Machine-learning estimates, not calculations

{"compound": "germanium", "system": "nearest-neighbor pair of a Li_i interstitial and Co on the Ge site", "method": "ML-HSE06", "binding energy for E_F pinned at the conduction band's bottom [eV]": 0.56}
{"compound": "orthorhombic Si2N2O", "system": "complex of C on the Si site and Ti in place of one Si atom", "method": "surrogate HSE06", "binding energy for C_Si(-2) + Ti_Si(-1) → C_Si–Ti_Si(-3) [eV]": -0.25}
{"compound": "wurtzite GaN", "system": "1NN complex of Cu substituting for Ga with C at a site normally held by N", "method": "ML-HSE06", "defect-pair binding energy for C_N(+1) + Cu_Ga(0) → C_N–Cu_Ga(+1) [eV]": 2.47}
{"compound": "α-Al2O3", "system": "Zn_Al substitutional defect and Cl at an interstitial site side by side", "method": "ML-HSE06", "Fermi-level-dependent binding energy at the valence band's top [eV]": 0.18}
{"compound": "wurtzite ZnO", "system": "+2 state of the C_O–V_O complex", "method": "ML-r2SCAN", "migration barrier [eV]": 1.63}
{"compound": "YOF", "space_group": "R-3m", "system": "S atom at an interstitial site in charge state 0, rhombohedral", "method": "ML-estimated r2SCAN", "kinetic barrier to long-range diffusion [eV]": 1.11}
{"compound": "polar orthorhombic HfO2", "system": "silicon substituting for hafnium paired with an extra, interstitial chromium atom", "method": "surrogate HSE06", "association energy for Si_Hf(-1) + Cr_i(-1) → Si_Hf–Cr_i(-2) [eV]": 1.52}
{"compound": "4H-SiC", "space_group": "P63mc", "system": "Cl on C's site next to Zr on Si's site", "method": "ML-estimated HSE06", "energy gain upon Cl_C(-1) + Zr_Si(0) → Cl_C–Zr_Si(-1) [eV]": 1.34}
{"compound": "zinc-blende InP", "system": "N_P-V_P complex", "method": "ML-estimated HSE06", "binding energy (Fermi level at the conduction band's bottom) [eV]": 0.16}
{"compound": "ZrO2", "space_group": "P42/nmc", "system": "Mg migration by the interstitial mechanism, tetragonal, charge +2", "method": "ML-estimated r2SCAN", "kinetic barrier to long-range diffusion [eV]": 2.09}
{"compound": "CaF2", "space_group": "Fm-3m", "system": "Ge migration by the interstitial mechanism, fluorite-type, charge +2", "method": "estimated r2SCAN", "migration energy [eV]": 1.7}
{"compound": "HfSiO4", "space_group": "I41/amd", "system": "W on Hf's site next to interstitial H", "method": "ML-HSE06", "remark": "shallow levels aren't counted", "transition level above valence band (0/-1) [eV]": 4.71}
{"compound": "rhombohedral LaAlO3", "system": "interstitial Be next to interstitial H", "method": "ML-estimated HSE06", "binding energy (positive if they attract) (Fermi level at the valence band's top) [eV]": -0.08}
{"compound": "α-quartz SiO2", "system": "nearest-neighbour configuration of Nb substituting for Si and a vacancy left by a missing O atom", "method": "ML-estimated HSE06", "binding energy of the neutral pair [eV]": 1.08}
{"compound": "HfZrO4", "space_group": "Pc", "system": "Ca(i)(+2), ordered ferroelectric", "method": "estimated r2SCAN", "diffusion barrier [eV]": 2.11}
{"compound": "ZrSiO4", "space_group": "I41/amd", "system": "interstitial antimony diffusion, zircon-type, charge +3", "method": "surrogate HSE06", "migration barrier [eV]": 1.04}
{"compound": "cubic BN", "system": "nearest-neighbor pair of substitutional Nb on the B sublattice and an Al atom occupying a B site", "method": "ML-estimated HSE06", "binding energy in the neutral charge state [eV]": 0.31}
{"compound": "wurtzite AlN", "system": "C on Al's site next to Zr on Al's site", "method": "estimated HSE06", "fixed-charge binding energy (q = -1) [eV]": 1.94}
{"compound": "beta-Si3N4", "system": "nearest-neighbor pair of interstitial K and Sn substituting for Si", "method": "ML-predicted HSE06", "binding energy (attraction positive) for Sn_Si(-2) + K_i(+1) → Sn_Si–K_i(-1) [eV]": 1.81}
{"compound": "bixbyite In2O3", "system": "1NN complex of interstitial Mn with a vacancy on the O sublattice", "method": "ML-estimated HSE06", "remark": "shallow levels aren't counted", "+1/0 thermodynamic level (from VBM) [eV]": 2.59}
{"compound": "anatase TiO2", "system": "complex of an interstitial vanadium atom and an interstitial Mn atom", "method": "ML-predicted HSE", "remark": "shallow levels aren't counted", "charge-state transition level (3+/4+) under the CBM [eV]": 1.07}
{"compound": "MgO", "space_group": "Fm-3m", "system": "migration of interstitial Ge, rock-salt, charge -2", "method": "ML-r2SCAN", "kinetic barrier to long-range diffusion [eV]": 1.23}
{"compound": "rutile SnO2", "space_group": "P42/mnm", "system": "C on Sn's site next to interstitial K", "method": "estimated HSE06", "binding energy (positive if they attract) (C_Sn(+1) + K_i(+1) → C_Sn–K_i(+2)) [eV]": 0.59}
{"compound": "bcc Nb", "system": "diffusing He interstitials", "method": "estimated r2SCAN", "rate-limiting migration barrier [eV]": 0.12}